Properties predicted by machine learning for known or invented materials (not calculations)

crystal  space group  case  method  remark  result
Ba₂Rh₂SiSn₂  No. 12  -  ML-DFT (r2SCAN)  -  predicted energy gap 0.00 eV
zinc-blende beryllium telluride (111)B/hexagonal molybdenum ditelluride (0001) interface  -  -  ML-r²SCAN+rVV10 with HSE06 band edges  -  valence band step from MoTe₂ to BeTe 0.57 eV
ordered Cd₀.₅Zn₀.₅  No. 187  (0001)-oriented surface  ML-DFT (r2SCAN)  -  surface energy per unit area 0.45 J/m2
ruthenium aluminide (110) bonded to calcium tungstate (112)  -  -  ML-r²SCAN+rVV10  this method failed a lab check  work of separation 0.83 J/m2
C₇S₁₄Se₂Sn  No. 2  -  ML-r²SCAN+rVV10  -  average linear thermal expansion coefficient at 300 K 20.8 ppm/K
Ca₂P₃Pd₂Pt₂  No. 119  (114)-oriented surface  an ML model of the study of adsorption in HSE06+D4 (starting from r²SCAN's structures)  -  adsorption energy E_ads of OH calculated using HSE06 with the D4 dispersion correction -0.77 eV
Pd3ZnB  Cmmm  (021) surface  ML-DFT-PBEsol  -  surface energy per unit area 1.55 J/m2
Er4WN4  P4/nmm  (103) surface  ML-DFT (r2SCAN)  -  surface energy per unit area 1.61 J/m2
AlLa₃Te₂  No. 71  (010)-oriented surface  ML-r²SCAN+rVV10  -  surface energy per unit area 0.68 J/m2
C₂CdO₆Pb  No. 148  (213̄4)-oriented surface  ML-RPBE  -  RPBE E_ad(OH) 1.88 eV
AlP/GaAs0.5625P0.4375 on GaAs0.125P0.875(110)  -  -  ML-HSE06+SOC  this method failed a lab check  conduction band step from AlP to GaAs₀.₅₆₂₅P₀.₄₃₇₅ 0.53 eV
Ba2ScTaO6  Fm-3m  Ni on Ta's site, in the growth that favours it most  ML-r²SCAN with HSE06 band edges  further charges may be stable  E_form (E_F at midgap) -0.14 eV
GeTa₅  No. 12  (401̄)-oriented surface  ML-DFT (r2SCAN)  -  electron work function 4.22 eV
Rh₂Sn/SiGe(001) interface  -  -  ML-DFT (r2SCAN)  -  interface energy E_int -0.43 J/m2
CuS₂Y  No. 10  -  ML-hybrid DFT (HSE06)  -  predicted energy gap 2.12 eV
amorphous Sc₀.₅₅Y₀.₄₅O₀.₉₅N₀.₃₇  -  -  ML-hybrid DFT (HSE06)  a learned potential made the glass  predicted electronic gap counting tail states 3.60 eV
trigonal titanium diselenide (0001)/tetragonal nickel fluoride (100)  -  -  ML-r²SCAN+rVV10 with HSE06 band edges  this method failed a lab check  φ_Bn 2.33 eV
Br₈Sn₃V  No. 166  -  ML-r²SCAN+U+rVV10  -  hole effective mass 3.14 m0
GaSiAs  Imm2  -  ML-DFT (r2SCAN)  -  high-frequency dielectric constant 11.7
Ba₂C₂F₃GdO₆  No. 60  (001)-oriented surface  ML-DFT (r2SCAN)  -  VBM depth below vacuum 5.67 eV
GeI₄Sr₄  No. 12  -  ML-r²SCAN+rVV10  -  electron band mass 0.44 m0
stack with a mixed oxide of tungsten (75%) and niobium (25%) between amorphous SiO₂ and amorphous HfO₂  -  -  ML-DFT (r2SCAN)  a learned potential made the glass; this method failed a lab check; the HfO2 is largely crystalline  ΔV_th -0.204 V
Ga₅Ir₆Zn  No. 71  neutral vacancy on the iridium sublattice, iridium-rich environment  ML-DFT (r2SCAN)  -  ΔE_f 0.18 eV
Tl(0001) on LaScO3(001) (orthorhombic perovskite structure)  -  -  ML-r²SCAN+rVV10 with HSE06 band edges  -  φ_Bn 2.41 eV